Crystal & Symmetry & Case & Theory & Remark & Result \\
\hline
Ba2CBi & C2 & - & ML-r2SCAN & without LO-TO splitting & highest Γ-point phonon frequency 1177 cm-1 \\
TiAu₄Be & P4/mmm & (001) slab & ML-r2SCAN & - & r²SCAN adsorption energy of H 0.1 eV \\
Amm2 BaTiO3(100) on I4/mmm OsAl2(101), fit 3 & - & - & ML-r2SCAN+rVV10 with HSE06 band edges & - & VBM of BaTiO₃ relative to OsAl₂ -3.3 eV \\
InRu₂Ni₉ & Cmc2₁ & - & ML-r2SCAN & - & estimated E_gap 0.0 eV \\
CaZn₃O₄ & P4̄3m & (211) slab & ML-r2SCAN & - & γ_surf 1.0 J/m^2 \\
NiCuCl2F2 & Cmc21 & (100) surface & ML-r2SCAN & - & γ_surf 0.2 J/m^2 \\
Rb₂Cr₂HAsO₁₀ & R3̄ & - & ML-r2SCAN & - & effective mass of holes 20 m₀ \\
ZrPd₄Sn & Cmmm & - & ML-r2SCAN & - & estimated E_gap 0.0 eV \\
Ga₀.₅In₀.₅As/Ge₀.₄₀₆₂₅Si₀.₅₉₃₇₅ on AlAs(001) & - & - & ML-HSE06+SOC & this method failed a lab check & VBM of In₀.₅Ga₀.₅As relative to Si₀.₅₉₃₇₅Ge₀.₄₀₆₂₅ 0.0 eV \\
Zr₂RuO₆ & Pmn2₁ & - & ML-r2SCAN & - & enthalpy of formation -2.8 eV/atom \\
Sr2CdAs2 & Pnma & at 300 K & ML-r2SCAN+rVV10 & - & kL (no isotope scattering) 1.3 W/mK \\
Ge₄O₂SBr₂ & P2₁3 & - & ML-HSE06 & - & estimated E_gap 3.1 eV \\